Estimates for ideal, clean interfaces

body-centered tetragonal In (001)/C15 ScNi2 (100) stack by ML-r²SCAN+rVV10 -> work of interfacial separation 2.95 J/m^2
rhombohedral TlBiTe2 (0001)/trigonal CaMg2Bi2 (0001) stack by ML-r²SCAN+rVV10 -> work of interfacial separation 0.6 J/m^2